Machine-learning estimates (not calculations).

Q: What does an ML model of a learned potential give for amorphous Al-La-O (cation ratio Al:La = 68:32)?
A: The density is 4.2 g/cm³.

Q: What does ML-HSE06 give for Li5AlS4 (Pbca)?
A: The estimated band gap is 4.8 eV.